Properties predicted by machine learning for known or invented materials (not simulated directly):

[ML-r2SCAN+rVV10] Sr2GeBr6 [P21/c]: electron DOS mass m_de = 1.7 mₑ
[ML-r2SCAN+rVV10 shifted to the HSE06 gap] In5As3Se3 [Pmm2]: direct absorption coefficient at 589 nm = 6 per μm